Estimates, from a fitted model

Columns: ML-estimated volume per atom [Å³]; ML-estimated thermal conductivity κ [W/(m K)]; ML-estimated formation enthalpy [eV/atom]; ML-estimated linear thermal expansion coefficient [10⁻⁶/K]; ML-estimated highest optical phonon frequency [cm-1]
Ta3Bi5Se15 = 26.0 0.9 -0.52 13 236
Li3H7Ru = 8.35 2.4 -0.35 32 1795
CuB2As2H6O12 = 9.72 3.1 -1.5 14 2722
BaMgAs2O7 = 13.91 2.0 -2.3 10 978
La3As3Rh4O18 = 12.74 3.6 -2.1 7.9 806
Rb10Tl6Cu3W3O8 = 25.3 0.9 -0.9 23 567
KSnCl3 = 30.0 0.63 -1.6 30 241
NbPd0.75Rh2.25 = 14.59 35 -0.47 8 241
Zn3As2Ge3O12 = 13.68 1.9 -1.8 8 926
Dy2B4CuO10 = 9.57 4.0 -2.9 6.9 1320
CoBrCl = 23.6 2.3 -0.9 22 331
NdCoC6N6O4 = 17.19 3.0 -0.66 9 2403
Mg3PtO2(ScO3)2 = 10.82 4.1 -2.9 10 707
GaInCl6 = 28.2 1.3 -1.4 27 379
Rb2HfBr6 = 33.9 0.60 -1.9 35 221
BaCaTi2O6 = 12.12 3.3 -3.4 10 736